Output of a DFT surrogate for real and hypothetical materials (not calculations)

| Compound | Space group | System | Method | Remark | Defect formation energy at mid-gap [eV] |
|---|---|---|---|---|---|
| C12H10O4S2 | P-1 | F on S's site, in the growth that favours it most | ML-r²SCAN with HSE06 band edges | further charges may be stable | 1.41 |
| BiIn3Te6 | P21/m | Si on Bi's site, in the growth that favours it most | ML-r²SCAN+rVV10 with HSE06 band edges | further charges may be stable | 0.91 |